Output of a DFT surrogate for materials that may not exist (not calculations)

[ML-optB86b-vdW] Ca4O9S3Sr12 in #160: E_f = -2.39 eV atom⁻¹
[ML-DD-RSH-CAM] N3TaZn2 in #36, Mo at the Ta position (remark: further charges may be stable): E(0/−1) - E_VBM = 3.18 eV
[ML-r2SCAN meta-GGA] Al2O6W in #2 (remark: without LO-TO splitting): highest optical phonon frequency at Γ = 978 cm^-1
[ML-r2SCAN+D4] SeTi7 in #129: E_f = -0.28 eV atom⁻¹
[ML-r2SCAN meta-GGA] SrTe4Y2 in #62, temperature: 300: κL (avg., isotopically pure, 300 K, r2SCAN-BTE) = 1.32 W/m-K
[ML-r2SCAN meta-GGA] AlSiTe12Pt5Rh3 in Fm-3m: estimated bandgap energy = 0.00 eV
[ML-r2SCAN meta-GGA] crystalline TiVAg2 gate on a-ZrO2, interfacial oxygen 2 nm⁻² (remark: a learned potential made the glass; this method failed a lab check): WF_eff = 3.77 eV
[ML-r2SCAN with HSE06 band edges] CdSe3Zn2 in #9, Se self-interstitial, Δμ at the growth limit of lowest defect ΔHf (remark: further charges may be stable): E_form (EF at midgap) = 2.07 eV